Estimates, from a fitted model

ML-estimated highest optical phonon frequency [cm⁻¹]
Rb2La2Zr3O10 is 755
Co$_{4}$Sb$_{2}$O is 434
Pr0.92Au0.08Sc0.95Sb is 213
Rb$_{0.94}$K$_{0.06}$ScCr$_{2}$O$_{8}$ is 974
Ag3CN is 1293
Mg$_{0.15}$Cu$_{0.85}$GeO$_{3}$ is 842
H$_{5}$SeN is 3041
DyGa2Ge16P4Pd3 is 330
Ti$_{3}$La$_{2}$Li$_{2}$O$_{10}$ is 897
Zn$_{3}$Ba$_{2}$As$_{4}$O$_{5}$ is 616
Ga$_{0.99}$Co$_{0.01}$N (#186) is 700
AgTe6CrP2 is 431
K2PdBr3.2Cl0.8 is 289
RhFS2.7Se0.3 is 543
GaNaSe$_{2}$ is 262
Ti$_{4}$N$_{2}$O$_{5}$ is 759
Rb$_{2}$CuBr is 154
Cr$_{2}$GeO$_{4}$ is 722
K$_{0.64}$Na$_{0.36}$NbO$_{3}$ is 854
Te$_{2}$PCl$_{6}$ is 550
NiS5Sm2Sr is 366
CdNa$_{4}$P$_{2}$ is 338
Hg2PdO4 (P2/c) is 648
Bi$_{3}$Rb is 101